Estimates only: a machine-learned model predicted what each named method would give, and no value below is a calculation or measurement. Some random noise has been added.

Evaluating the relaxed work of separation (impurity left on the energetically preferred surface) for a film of Ca(001) on Hf-terminated HfB₂(0001) with zirconium at a dose of 4.3e14 cm^-2 at the interface (remark: not checked against measurements) with ML-DFT (r2SCAN) gives 1.93 J/m2.
For the E_bind (positive if bound) for neutral defects of a complex of H at a substitutional site and Mo at a substitutional site in Ge, ML-hybrid DFT (HSE06) yields about 1.9 eV.
The best-site segregation energy obtained with ML-DFT (r2SCAN) for an extra cobalt atom between lattice sites placed at the GdSi-on-SiGe(001) interface (remark: an idealized interface) is -3.9 eV.
Estimated binding energy of the complex for neutral pair from neutral constituents (positive means attraction) for Ag_Si–Sr_Ge in zinc-blende SiGe (F-43m, atomically ordered alloy) (ML-hybrid DFT (HSE06)): 2.1 eV.
Applied to a complex of a S interstitial defect and a Mo dopant on an Y site in C-type Y2O3, ML-hybrid DFT (HSE06) gives the binding energy of the complex (positive if bound) for neutral defects as 2.41 eV.
Question: For an interstitial zirconium atom where Pb (fcc) meets Si(111) (remark: an idealized interface), what is the bulk-to-interface segregation energy in ML-DFT (r2SCAN)? Answer: about -2.0 eV.
Based on ML-DFT (r2SCAN), the relaxed separation work for a layer of Cr(110) on a substrate of tungsten carbide-structured TaN(101̄0) with 2/3 ML of sulfur sandwiched between them (remark: not checked against measurements) is estimated at 0.12 J/m2.
ML-DFT (r2SCAN) | hydrogen at an interstitial site located at the Si(001)/a-Ta₀.₆Si₀.₄O₂.₃ boundary (remark: an idealized interface; a learned potential made the glass) | interface segregation energy (lowest-energy interface site minus semiconductor bulk site) | -0.4 eV
What does ML-hybrid DFT (HSE06) give for the binding energy (positive if they attract) (between neutral defects) of $\mathrm{Ni_{Ge}}$-$\mathrm{B_{i}}$ in Ge? about 2.89 eV.
As for a Co_Si-Mn_Si pair in Si-I, the E_bind (neutral pair from neutral constituents, energy released on pairing) with ML-hybrid DFT (HSE06) comes out at about 1.4 eV.
